Machine-learning estimates, not calculations

Cu2GeS3(010) covered by HfPdSn(110)
functional: estimated r²SCAN+rVV10
work of separation W_sep: 1.9 J/m²

RbF(100) covered by Mg(10-10)
functional: estimated r²SCAN+rVV10
remark: this method failed a lab check: work of separation
work of separation W_sep: 0.4 J/m²

YVO4(110) covered by SrSn(001)
functional: estimated r²SCAN+rVV10
remark: this method failed a lab check: work of separation
work of separation W_sep: 0.7 J/m²

SrIn2P2(0001) covered by ZrPtGe(101)
functional: estimated r²SCAN+rVV10
remark: this method failed a lab check: work of separation
work of separation W_sep: 2.1 J/m²

KPrTe2(10-14) covered by PrScO3(100)
functional: estimated r²SCAN+rVV10
work of separation W_sep: 0.7 J/m²

film of Pb(111) on rutile-type TiO2(100)
functional: estimated r²SCAN+rVV10
remark: this method failed a lab check: a work of adhesion's change between two substrates
work of separation W_sep: 0.5 J/m²

InTe(111) covered by NbB(010)
functional: estimated r²SCAN+rVV10
work of separation W_sep: 2.7 J/m²

LaNbO4(110) covered by TaGe2(10-10)
functional: estimated r²SCAN+rVV10
remark: this method failed a lab check: work of separation
work of separation W_sep: 1.6 J/m²

Ta2N(0001) covered by ThIr5(0001)
functional: estimated r²SCAN+rVV10
work of separation W_sep: 7.2 J/m²

TbZn(100) covered by Nb3Se4(11-20)
functional: estimated r²SCAN+rVV10
work of separation W_sep: 2.3 J/m²

LiI(110) covered by Cs2GeF6(110)
functional: estimated r²SCAN+rVV10
work of separation W_sep: 0.3 J/m²

SiGe(110) covered by NbTe4(110)
functional: estimated r²SCAN+rVV10
remark: this method failed a lab check: work of separation
work of separation W_sep: 1.1 J/m²